Surrogate-model predictions

{"formula": "sinoite (Si2N2O)", "case": "Mn interstitial beside a F atom occupying an O site", "xc": "ML-HSE06", "remark": "shallow levels aren't counted", "location of ε(+3/+2) above the valence band edge [eV]": 1.03}